# ML estimates for known or invented materials (not calculations)

| formula | symmetry | method | compression modulus [GPa] |
|---|---|---|---|
| FrCs3CaBr6 | C2 | ML-r²SCAN+rVV10 | 14.1 |
| InPt2GaB | I4mm | ML-r2SCAN | 138 |
| Sr4In2Ga8IrPd7 | Pm | ML-r2SCAN | 82 |
| Ca3In4Cu14Au3 | Amm2 | ML-r2SCAN | 99 |
| Mn2CrSbO6 | Pm | ML-r²SCAN+U | 163 |
| Ti5C2Ga | I4/mmm | ML-r2SCAN | 161 |
| NaSc5Ti2VN9 | P3m1 | ML-r2SCAN | 196 |
| Y3Al2Ga9Si5S6 | P1 | ML-r²SCAN+rVV10 | 74 |
| Ti3Rh2Si3 | P-62m | ML-r2SCAN | 177 |
| Ag2AlAsSe4 | I-4 | ML-r²SCAN+rVV10 | 49.3 |
| HfMn4Ta8 | I4/mmm | ML-r2SCAN | 175 |
| CaMn(CN)3 | P2_1/c | ML-r2SCAN | 61 |